A machine-learned model estimated all of the following values to approximate the stated functional; they are not calculations or measurements. Some random noise has been added.

ML-predicted HSE06 neutral-state binding energy for the nearest-neighbour configuration of an extra Pd atom between lattice sites and an interstitial Li atom in Si (Fd-3m): 0.6 eV.
We report the ML-predicted HSE06 incremental interstitial binding energy for silicon containing one Ti atom in an interstitial position attached to the dopant-decorated vacancy Se4V (remark: all defects neutral) as 0.4 eV.
For the defect in germanium made by adding the N interstitial to a vacant site bordered by three N in substitutional positions (remark: all defects neutral), the ML-predicted HSE06 incremental interstitial binding energy is 2.1 eV.
With the ML-predicted HSE06 functional, the total binding energy (neutral cluster relative to all its separate neutral parts, positive if bound) for a vacant site bordered by two As and one N in substitutional positions in Ge works out to 4.7 eV.
The entry for germanium containing the Pt_i defect attached to the vacancy-dopant cluster SV records the ML-predicted HSE06 attachment energy (one extra neutral interstitial joining a neutral cluster, positive if bound) as 3.7 eV.
The ML-predicted HSE06 functional places the trap binding energy (last interstitial only, all species neutral, positive if trapped) for a single Mo interstitial held at a dopant-vacancy complex of composition In2V in Si (Fd-3m) at 1.9 eV.
